Within ML-r2SCAN+rVV10, amorphous C32N45Ta23 (3.372 g/cm3) (remark: a learned potential made the glass) is found to have a Young's modulus of 466 GPa.
amorphous Si57Al43 oxynitride with 43% N was studied in ML-r2SCAN+rVV10 (remark: a learned potential made the glass), where its Young's modulus equals 169 GPa.
amorphous Ga31Nb58Si11 was studied in ML-r2SCAN+rVV10 (remark: a learned potential made the glass), where its Young's modulus equals 155 GPa.
amorphous Hf59Zr29Mg12 oxide was studied in ML-r2SCAN+rVV10 (remark: a learned potential made the glass), where its Young's modulus equals 145 GPa.
Within ML-r2SCAN+rVV10, amorphous Bi0.52Si0.48O1.74 (remark: a learned potential made the glass) is found to have a Young's modulus of 56 GPa.
amorphous In40S17Se43 was studied in ML-r2SCAN+rVV10 (remark: a learned potential made the glass), where its Young's modulus equals 36.4 GPa.
Within ML-r2SCAN+rVV10, amorphous SiCaOxNy (Si:Ca = 72:28, O:N = 82:18) (remark: a learned potential made the glass) is found to have a Young's modulus of 87 GPa.
Within ML-r2SCAN+rVV10, amorphous Al0.49Si0.28Ti0.23O1.755 (remark: a learned potential made the glass) is found to have a Young's modulus of 109 GPa.
Within ML-DFT-r2SCAN, amorphous Ni77P10Ta13 (remark: a learned potential made the glass; the modulus is about 15% above a fully relaxed glass's) is found to have a Young's modulus of 133 GPa.
Within ML-r2SCAN+rVV10, amorphous Zr69Te19Ga12 oxide (remark: a learned potential made the glass) is found to have a Young's modulus of 107 GPa.
amorphous Al0.83Ge0.17O1.585 was studied in ML-r2SCAN+rVV10 (remark: a learned potential made the glass), where its Young's modulus equals 150 GPa.
Within ML-r2SCAN+rVV10, amorphous Te86Y14 (remark: a learned potential made the glass) is found to have a Young's modulus of 22.2 GPa.
amorphous B0.41Ta0.23In0.22Si0.14O1.8 was studied in ML-r2SCAN+rVV10 (remark: a learned potential made the glass), where its Young's modulus equals 67 GPa.
non-crystalline Bi2O3-TiO2-SiO2-La2O3 (molar ratio 30.5:34:24.1:11.3) was studied in ML-r2SCAN+rVV10 (remark: a learned potential made the glass), where its Young's modulus equals 66 GPa.
Within ML-r2SCAN+rVV10, amorphous Hf0.48Mg0.27Al0.25O1.605 (remark: a learned potential made the glass) is found to have a Young's modulus of 146 GPa.
amorphous As26Si20S54 was studied in ML-r2SCAN+rVV10 (remark: a learned potential made the glass), where its Young's modulus equals 14.0 GPa.
amorphous Hf45Si27Al17Pb11 oxide was studied in ML-r2SCAN+rVV10 (remark: a learned potential made the glass), where its Young's modulus equals 99 GPa.
amorphous Pt85N11Zr4 was studied in ML-DFT-r2SCAN (remark: a learned potential made the glass; the modulus is about 15% above a fully relaxed glass's), where its Young's modulus equals 103 GPa.
amorphous Si87Cu13 oxynitride with 40% N was studied in ML-r2SCAN+rVV10 (remark: a learned potential made the glass), where its Young's modulus equals 132 GPa.
amorphous S79Si3Te18 was studied in ML-r2SCAN+rVV10 (remark: a learned potential made the glass), where its Young's modulus equals 12.1 GPa.
Within ML-r2SCAN+rVV10, amorphous Si–N–H (79 at.% Si, 7 at.% N and 14 at.% H, 2.437 g/cm3) (remark: a learned potential made the glass) is found to have a Young's modulus of 118 GPa.
Within ML-r2SCAN+rVV10, amorphous Hf0.65Lu0.19Zr0.09Ta0.07O1.94 (remark: a learned potential made the glass) is found to have a Young's modulus of 140 GPa.
amorphous Ti0.32Sr0.31W0.19Al0.18O1.79 was studied in ML-r2SCAN+rVV10 (remark: a learned potential made the glass), where its Young's modulus equals 69 GPa.
Within ML-r2SCAN+rVV10, amorphous W0.56Ta0.25Al0.19O2.59 (remark: a learned potential made the glass) is found to have a Young's modulus of 47.6 GPa.
amorphous Al43Si34Li23 oxide was studied in ML-r2SCAN+rVV10 (remark: a learned potential made the glass), where its Young's modulus equals 91 GPa.
Within ML-r2SCAN+rVV10, amorphous Al82Si12B6 oxide (remark: a learned potential made the glass) is found to have a Young's modulus of 142 GPa.
Within ML-r2SCAN+rVV10, amorphous Ga12In7Se81 (remark: a learned potential made the glass) is found to have a Young's modulus of 19.0 GPa.
amorphous Ge26S36Se38 was studied in ML-r2SCAN+rVV10 (remark: a learned potential made the glass), where its Young's modulus equals 12.9 GPa.
Within ML-r2SCAN+rVV10, amorphous Ge47Si16Te37 (remark: a learned potential made the glass) is found to have a Young's modulus of 41.8 GPa.
Within ML-r2SCAN+rVV10, amorphous GeHfOxNy (Ge:Hf = 77:23, O:N = 87:13) (remark: a learned potential made the glass) is found to have a Young's modulus of 80 GPa.
amorphous Ta56Nb27La17 oxide was studied in ML-r2SCAN+rVV10 (remark: a learned potential made the glass), where its Young's modulus equals 80 GPa.
amorphous Zr0.71Sr0.29O1.71 was studied in ML-r2SCAN+rVV10 (remark: a learned potential made the glass), where its Young's modulus equals 103 GPa.